Surrogate-model predictions

According to ML-estimated HSE06 hybrid DFT, As diffusing interstitially in diamond-cubic carbon (+3 charge state) has a migration barrier of 4.01 eV. According to surrogate r2SCAN meta-GGA, diffusion of C-site Mo via C vacancies in 4H-silicon carbide (+1 charge state) has a migration barrier of 5.34 eV.